Properties predicted by machine learning (not first-principles results):

ML-r2SCAN+rVV10 run on amorphous Si15Mg23As4Te58 (remark: a learned potential made the glass) finished: gravimetric density = 4.41 g/cm³
ML-r2SCAN+rVV10 run on amorphous Mg52Cu48 oxide (remark: a learned potential made the glass) finished: gravimetric density = 4.19 g/cm³
ML-r2SCAN+rVV10 run on a-Si0.97Mg0.03O1.97 (remark: a learned potential made the glass) finished: gravimetric density = 2.23 g/cm³
ML-r2SCAN+rVV10 run on amorphous As18Ge34Se48 (remark: a learned potential made the glass) finished: gravimetric density = 4.57 g/cm³
ML-r2SCAN+rVV10 run on a-Hf0.8Y0.11Sr0.09O1.855 (remark: a learned potential made the glass) finished: gravimetric density = 8.55 g/cm³
ML-r2SCAN+rVV10 run on a-Sn0.59Al0.36La0.05O1.795 (remark: a learned potential made the glass) finished: gravimetric density = 5.64 g/cm³
ML-r2SCAN+rVV10 run on a-As13Ge36Te51 (remark: a learned potential made the glass) finished: gravimetric density = 5.35 g/cm³
ML-r2SCAN+rVV10 run on a-Si0.72Ti0.28O2 (remark: a learned potential made the glass) finished: gravimetric density = 2.50 g/cm³
ML-r2SCAN+rVV10 run on a-Si0.69Sr0.24Zr0.07OxNy (N/(N+O) = 0.63) (remark: a learned potential made the glass) finished: gravimetric density = 3.54 g/cm³
ML-r2SCAN+rVV10 run on a-B0.58Si0.24Y0.18OxNy (N/(N+O) = 0.11) (remark: a learned potential made the glass) finished: gravimetric density = 2.84 g/cm³
ML-r²SCAN run on amorphous Co69Zr17B14 (remark: a learned potential made the glass) finished: gravimetric density = 8.03 g/cm³
ML-r2SCAN+rVV10 run on a-Si0.61W0.16Ca0.15P0.08O2.05 (remark: a learned potential made the glass) finished: gravimetric density = 3.15 g/cm³
ML-r²SCAN run on a-B40Mo11Ni49 (remark: a learned potential made the glass) finished: gravimetric density = 7.90 g/cm³
ML-r2SCAN+rVV10 run on a-Si0.44Ti0.27La0.16B0.13O1.855 (remark: a learned potential made the glass) finished: gravimetric density = 3.42 g/cm³
ML-r²SCAN run on Fe0.7Al0.2Zr0.1 metallic glass (remark: a learned potential made the glass) finished: gravimetric density = 6.59 g/cm³
ML-r2SCAN+rVV10 run on a-Al0.43Si0.36Hf0.21O1.785 (remark: a learned potential made the glass) finished: gravimetric density = 4.24 g/cm³